Compound & Space group & System & Theory & Remark & Result \\
\hline
amorphous (ZnO)₀.₅₁₉(Al₂O₃)₀.₂₄₄(Ta₂O₅)₀.₂₃₇ & - & - & ML-r²SCAN+rVV10 & a learned potential made the glass & elastic modulus 106 GPa \\
YH₃Po₃O₆ & R3m, #160 & - & ML-r²SCAN & - & clamped-ion dielectric permittivity ε(∞) 5.70 \\
film of Co₃Zr on a-ZrO₂, interfacial oxygen 7 nm⁻² & - & - & ML-r²SCAN & a learned potential made the glass & unrelaxed W_sep 3.45 J m-2 \\
Mg₃TeO₆ & R3̄, #148 & point defect Sb_O & ML-r²SCAN with HSE06 band edges & further charges may be stable & (0/-1) thermodynamic transition level above the valence band edge 3.90 eV \\
(101̄1) MoO₃ surface & P31m, #157 & - & ML-r²SCAN & - & ionization potential 8.53 eV \\
La2TeS2 & P-3m1 & at 300 K & ML-r²SCAN+rVV10 & - & k_L (no isotope scattering) 4.1 W m-1 K-1 \\
(130) PrAgBaTe₃ surface & Cmcm, #63 & - & ML-r²SCAN & - & specific surface energy 0.37 J m-2 \\
film of crystalline Os₃Ru on a-Al₂O₃, interfacial oxygen 4.5 nm⁻² & - & - & ML-r²SCAN & a learned potential made the glass & unrelaxed W_sep 1.42 J m-2 \\
NaV2Sn2PbF12 & P-31c & - & ML-r²SCAN+U+rVV10 & - & conduction-band effective mass 1.18 m_0 \\
(010) ordered Zn₀.₅Cd₀.₅Te₀.₅Se₀.₂₅S₀.₂₅ surface & P1, #1 & from the bulk band edges & ML-HSE06 & - & ionization potential 5.89 eV \\
ordered Rb₀.₅K₀.₅MgP & P4mm, #99 & point defect Mgᵢ & ML-HSE06 & further charges may be stable & (+1/0) thermodynamic transition level above the valence band edge 2.15 eV \\
NbMg5Zn4 & P4/mmm & - & ML-r²SCAN & - & G 34.3 GPa \\
amorphous Ge₆₆S₃₄ (at.%) & - & - & ML-r²SCAN+D3 & a learned potential made the glass & energy of formation (E_form) -0.07 eV per atom \\
amorphous In₆Te₃₇Se₅₇ (at.%) & - & - & ML-r²SCAN+rVV10 & a learned potential made the glass & elastic modulus 17.7 GPa \\
Ir & Fm-3m & dilute Au solute & ML-r²SCAN & - & solution energy relative to the elemental solute 1.44 eV \\
amorphous Mg₆₁Se₂₈S₁₁ (at.%) & - & - & ML-r²SCAN with HSE06's shift & a learned potential made the glass; this method failed a lab check & predicted Tauc band gap 2.59 eV \\
Na₇SbO₆ & R3, #146 & - & ML-r²SCANh & - & clamped-ion dielectric permittivity ε(∞) 2.75 \\
Li4As2O7 & P-1 & Li and As on each other's sites, charge: 0 & ML-r²SCAN & - & E_f (close antisite pair) 4.05 eV \\
Ti3SiO8 & I-42m & Ti vacancy & ML-HSE06 & further charges may be stable & (+1/0) thermodynamic transition level above the valence band edge 1.36 eV \\
Nb₄Ce₁₂Se₉S₃O₁₆ & Pbam, #55 & - & ML-r²SCAN & - & conduction-band effective mass 4.4 m_0 \\
hcp Er (101̄0) contact to NaCl-type NaH (100) & - & - & ML-r²SCAN+rVV10 with HSE06 band edges & this method failed a lab check; 4f levels left out & barrier height Φ_Bn 1.00 eV \\
BaPdGe2 & Pmmn & neutral Pd vacancy, Pd-rich & ML-r²SCAN & - & defect formation energy 1.78 eV \\
RbTeF₅ & Pbcm, #57 & - & ML-r²SCAN & - & clamped-ion dielectric permittivity ε(∞) 2.17 \\
Mo (110) on SrO (001) & - & - & ML-r²SCAN+rVV10 & this method failed a lab check & interface separation energy 1.10 J m-2 \\
AgBO₂ & P2₁, #4 & - & ML-r²SCAN & - & conduction-band effective mass 0.78 m_0 \\
ZnNi₂Gd₂ & P4/mbm, #127 & - & ML-r²SCAN & - & G 30.3 GPa \\
Rb₂GeSe₃ & P2₁/c, #14 & - & ML-r²SCAN+rVV10 & - & heat of formation -1.02 eV per atom \\
ordered Ba₀.₆Sr₀.₄ & R3̄m, #166 & - & ML-r²SCAN & - & bulk modulus K 9.4 GPa \\
(110) CaLa surface & Pm3̄m, #221 & - & ML-r²SCAN & - & specific surface energy 0.65 J m-2 \\
Ta₂BaAs & Pmmn, #59 & - & ML-r²SCAN & - & intraband plasma frequency 2.91 eV \\
Sc2CrAlC & P4/mmm & - & ML-HSE06 & - & predicted band gap E_g 0.00 eV \\
Sn & I4₁/amd, #141 & copper dissolved at low concentration & ML-r²SCAN & - & solution energy relative to the elemental solute 0.75 eV \\